# Predictions of a model fitted to DFT for materials that may not exist (not simulated directly)

ML-DFT (r2SCAN) run on a-B0.64Hf0.36O1.68 (remark: a learned potential made the glass) finished: zero-frequency dielectric constant = 8
ML-r²SCAN+rVV10 run on Li2YCdGaSe5 (space group I-4) finished: electron effective mass m* = 0.5 mₑ
ML-r²SCAN+rVV10 run on P63mc ZnO(11-20) on I41/amd ScPO4(110) (remark: this method failed a lab check) finished: W_sep = 0.8 J m⁻²
ML-hybrid DFT (HSE06) run on Ba2CaSO6 (space group P21/c), V_O (remark: further charges may be stable) finished: (0/+) level relative to the valence band maximum = 2.6 eV
an ML model of a learned potential run on amorphous Si62Al24Ti14 oxynitride with 39% N finished: density (d) = 2.8 g cm⁻³
ML-DFT (r2SCAN) run on ordered Zn0.5Cd0.5S (space group I-42d) (remark: without LO-TO splitting) finished: highest phonon wavenumber at q = 0 (without LO–TO splitting) = 314 cm⁻¹
ML-DFT (r2SCAN) run on C7H5ClO2Ru (space group P21/c) finished: electron effective mass m* = 5 mₑ
ML-r²SCAN+rVV10 run on AgCu2TaTe4 (space group P-1) finished: E_f = -0.2 eV per atom
ML-DFT (r2SCAN) run on amorphous Co40B39Hf21 (remark: a learned potential made the glass; the modulus is about 15% above a fully relaxed glass's) finished: modulus of elasticity = 208 GPa
ML-r²SCAN+rVV10 run on Ti4Ga (space group I4/m) finished: B0 = 118 GPa
ML-r²SCAN+rVV10 with HSE06 band edges run on F-43m ZnS(110)/P4/nmm Bi2OS2(001) heterostructure, coincidence cell 2 finished: valence band offset Ev(ZnS) − Ev(Bi2OS2) = -0.7 eV
an ML model of a dielectric-dependent hybrid with spin–orbit coupling run on SrSnO3/SrZr0.75Hf0.25O3 heterojunction on SrZrO3(001) (remark: this method failed a lab check) finished: valence band offset Ev(SrSnO3) − Ev(SrZr0.75Hf0.25O3) = -0.1 eV
ML-evGW0 run on Gd2(BO3)F3 (space group P21/c) finished: estimated bandgap energy = 9.0 eV
ML-DFT (r2SCAN) run on Tc2Cu (space group Cmcm), (111)-oriented surface finished: work function Φ = 4.6 eV
ML-r²SCAN+rVV10 run on Zr5Ga2Ni12N6 (space group R-3m) finished: modulus of rigidity (G) = 94 GPa
ML-DFT (r2SCAN) run on A15 niobium, dilute Bi impurity finished: heat of solution ΔH_sol from the pure element = -0.4 eV